Estimates for ideal, clean interfaces

We ran ML-estimated r2SCAN+rVV10 on BaSnO3 (100) on cubic CdSe (100) and found that its work of separation is 1.3 J/m².
We ran ML-estimated r2SCAN+rVV10 on Ag (110) on LaGaO3 (100) (remark: this method failed a lab check: work of separation) and found that its work of separation is 0.87 J/m².
When Ba2ZnAs2 (110) on CuAlSe2 (101) is calculated with ML-estimated r2SCAN+rVV10, the work of separation is 0.86 J/m².
We ran ML-estimated r2SCAN+rVV10 on Pm-3m SrTl(100) on P63mc PbI2(0001) [4H polytype] (remark: this method failed a lab check: work of separation) and found that its work of separation is 1.19 J/m².
We ran ML-estimated r2SCAN+rVV10 on Ag (111) on Xe (100) (remark: this method failed a lab check: work of separation) and found that its work of separation is 0.22 J/m².
We ran ML-estimated r2SCAN+rVV10 on HfB2 (10-11) on SrMg2As2 (0001) (remark: this method failed a lab check: work of separation) and found that its work of separation is 1.48 J/m².
When Nb3B4 (001) on RaF2 (111) is calculated with ML-estimated r2SCAN+rVV10 (remark: this method failed a lab check: work of separation), the work of separation is 0.81 J/m².
When I4/mcm V5Si3(110) on P63mc BeO(11-20) is calculated with ML-estimated r2SCAN+rVV10 (remark: this method failed a lab check: work of separation), the work of separation is 1.52 J/m².